Estimates, from a fitted model

Columns: ML-estimated band gap energy [eV]; ML-estimated total thermal conductivity [W m⁻¹ K⁻¹]; ML-estimated shear modulus [GPa]; ML-estimated volume per atom [Å^3]; ML-estimated Debye temperature Θ_D [K]
B<sub>2</sub>C<sub>6</sub>Mn<sub>3</sub>N<sub>8</sub>Se<sub>6</sub>, 3.6, 2.76, 9.2, 19.58, 203
O<sub>2</sub>RbTi, 1.8, 2.97, 39.9, 15.60, 358
K<sub>2</sub>FeGe<sub>2.85</sub>Si<sub>0.15</sub>O<sub>8</sub>, 3.1, 1.91, 28.3, 15.24, 374
Si3Mn2, 0.64, 8.0, 120, 12.08, 730
NdClS0.1O0.9, 4.4, 2.24, 41.0, 18.80, 310
Ba<sub>0.4</sub>Mg<sub>0.6</sub>Te, 2.6, 1.13, 19.6, 33.4, 199
K<sub>2</sub>MgO<sub>6</sub>W<sub>2</sub>, 1.3, 5.2, 73, 12.82, 429
Pr<sub>3</sub>MoO<sub>6</sub>Br<sub>2.76</sub>Cl<sub>0.24</sub>, 2.9, 1.38, 36.2, 17.41, 284
As<sub>4</sub>Ca<sub>7</sub>Mg<sub>8</sub>P<sub>6</sub>, 1.8, 3.52, 39.5, 23.1, 412
AlN<sub>0.93</sub>Sb<sub>0.07</sub>, 4.2, 23.4, 111, 11.34, 819
PdTeTi, 0.52, 2.36, 28.6, 19.57, 209
CdSe<sub>0.59</sub>S<sub>0.41</sub>, 1.9, 5.5, 17.0, 26.8, 195
Bi<sub>24</sub>MnSe<sub>39</sub>, 0.40, 0.96, 18.9, 28.1, 171
AgF<sub>2</sub>Tl, 3.2, 0.56, 10.5, 17.78, 148
Cl<sub>2</sub>Ni<sub>9</sub>O<sub>18</sub>V<sub>4</sub>, 2.2, 4.36, 53, 11.71, 487
BiO<sub>8</sub>P<sub>2</sub>Sm, 4.3, 1.78, 47.4, 13.08, 390